Please note that all values here are machine-learned estimates of the indicated method's results, not actual calculations or measurements. Some random noise has been added.

The value we adopt for the estimated r2SCAN+rVV10 work of separation (relaxed, with the impurity staying on whichever surface gives the lower energy) of SiO2(101) (α-cristobalite structure) coated with Au(001), with an amount of Mg equivalent to 0.93 ML at the boundary (remark: this method failed a lab check: a work of adhesion's change between two substrates) is about 0.4 J/m2.
Going by estimated r2SCAN, the best-site segregation energy for Te on a host lattice site at the interface that Si(111) forms with Hf5Ge3 (Mn5Si3 type) (remark: an idealized interface) should be about -1.91 eV.
Our estimated r2SCAN estimate of the interface segregation energy (lowest-energy interface site minus semiconductor bulk site) for the ScZn (relaxed from COD 1527719)/Si(001) heterointerface hosting interstitial Ti (remark: an idealized interface) is -2.49 eV.
Here the segregation energy (energy change on moving the dopant from inside the semiconductor to its most stable interface site) for vanadium at an interstitial site at the amorphous Zr0.9Y0.1O1.95/Si(001) interface (remark: an idealized interface; a learned potential made the glass) is given by estimated r2SCAN as 0.2 eV.
